PdPt4Cu [P4/mmm] was studied in ML-r²SCAN, where its E_f equals -0.06 eV per atom.